According to ML-HSE06 hybrid DFT, O-site Br (BrO) in Mg<sub>6</sub>TiO<sub>8</sub> [Fm-3m, no. 225] (remark: further charges may be stable) has a transition level above valence band (+1/0) of 4.4 eV.